cubic Nd2O3 | ML-DFT (r2SCAN) | electronic permittivity by r2SCAN 3.94
Y2Sc2O4(OH)2Se (Cmmm, orthorhombic) | ML-hybrid DFT (HSE06) | electronic permittivity 4.40
La2Mg6Te4W2O23 (Pm, monoclinic) | ML-hybrid DFT (HSE06) | electronic permittivity 3.78
K2Si4O9 (P63/m) | ML-hybrid DFT (HSE06) | electronic permittivity 2.54
RhSbO4 (I4_1md, tetragonal) | ML-DFT (r2SCAN) | electronic permittivity by r2SCAN 6.68
La2ReO5 (I4/m, tetragonal) | ML-DFT (r2SCAN) | electronic permittivity by r2SCAN 5.20
K2InMoF6 (Pmmn, orthorhombic) | ML-hybrid DFT (HSE06) | electronic permittivity 2.54
AgFe(CrO4)2 (C2/m, monoclinic) | ML-r2SCAN+U and HSE06 | electronic permittivity 4.70
InSbO4 (Cmmm, orthorhombic) | ML-DFT (r2SCAN) | electronic permittivity 4.19
Zr(TeO3)2 (Pa-3, cubic) | ML-DFT (r2SCAN) | electronic permittivity by r2SCAN 3.70
SrMnSiO4 (Pnma, orthorhombic) | ML-hybrid DFT (HSE06) | electronic permittivity 2.98
Cs2SrYbAs2 (P-4m2, tetragonal) | ML-r2SCAN and r2SCAN+rVV10 | electronic permittivity 6.08
Hf2ZrSiO8 (I-42m, tetragonal) | ML-hybrid DFT (HSE06) | electronic permittivity 4.19
PdGa2Se4 (Cmc2_1, orthorhombic) | ML-hybrid DFT (HSE06) | electronic permittivity 7.79
Ba2RhNbO6 (P6_3/mmc, hexagonal) | ML-hybrid DFT (HSE06) | electronic permittivity 5.33
LiZn2(HPO4)(PO4) (P-1, triclinic) | ML-hybrid DFT (HSE06) | electronic permittivity 2.44
ZnSnP2 (I-42d, tetragonal) | ML-hybrid DFT (HSE06) | electronic permittivity 9.8
BaPb2BrF5 (P4/nmm) | ML-hybrid DFT (HSE06) | electronic permittivity 3.37
GeP2S7 (P2_1/c, monoclinic) | ML-hybrid DFT (HSE06) | electronic permittivity 4.89
Ho3Sc3In2O12 (P1, triclinic) | ML-r2SCANh | electronic permittivity 3.97
Cs4KNaSc2F12 (R-3m, rhombohedral) | ML-DFT (r2SCAN) | electronic permittivity 2.20
LiErPo2 (Pnna) | ML-hybrid DFT (HSE06) | electronic permittivity 8.3
RbCuZrS3 (R3, rhombohedral) | ML-DFT (r2SCAN) | electronic permittivity 7.06
Sr6CdHf(BO3)6 (R-3, rhombohedral) | ML-HSE06, on the structure from r2SCANh | electronic permittivity in HSE06 2.98
MgZn4O5 (P3m1) | ML-DFT (r2SCAN) | electronic permittivity by r2SCAN 4.04
Sc3BiS6 (P2_1/m, monoclinic) | ML-hybrid DFT (HSE06) | electronic permittivity 8.3
BaZn2Al2N4 (P4/m) | ML-DFT (r2SCAN) | electronic permittivity 5.75
Ba2Bi2O2S3 (C2/m, monoclinic) | ML-r2SCAN and r2SCAN+rVV10 | electronic permittivity 7.02
ScGeS3 (P-31m, trigonal) | ML-r2SCAN and r2SCAN+rVV10 | electronic permittivity 6.56
NaGeO2 (Pmmn) | ML-HSE06, on the structure from r2SCAN+U | electronic permittivity 3.12
Mg2Cd2Te3S (C2, monoclinic) | ML-r2SCAN and r2SCAN+rVV10 | electronic permittivity 5.80
Mg2Ti6O11N2 (Cm, monoclinic) | ML-r2SCANh | electronic permittivity 5.19